Machine-learning estimates, not calculations

At the ML-estimated r²SCAN+rVV10 level, cubic FeCo(110) on cubic Ar(111) (remark: this method failed a lab check: work of separation) shows a W_sep of 0.11 J m-2. At the ML-estimated r²SCAN+rVV10 level, tetragonal W2B(211) on cubic CuI(110) (remark: this method failed a lab check: work of separation) shows a W_sep of 1.64 J m-2. According to ML-estimated r²SCAN+rVV10, orthorhombic Bi2SiO5(100) on trigonal SrSb2O6(10-12) has a W_sep of 1.81 J m-2. At the ML-estimated r²SCAN+rVV10 level, tetragonal TiAl3(112) on cubic CoSi2(110) shows a W_sep of 3.32 J m-2. According to ML-estimated r²SCAN+rVV10, monoclinic Pt3Si(10-1) on trigonal Ni2In3(0001) has a W_sep of 2.85 J m-2. At the ML-estimated r²SCAN+rVV10 level, I-42d AgInS2(101) on I-42d CdSnAs2(110) shows a W_sep of 0.48 J m-2. According to ML-estimated r²SCAN+rVV10, orthorhombic BaI2(001) on cubic BaF2(111) has a W_sep of 0.35 J m-2. At the ML-estimated r²SCAN+rVV10 level, I4/mcm Ta2Si(101) on I4/m Nb21S8(110) shows a W_sep of 4.4 J m-2.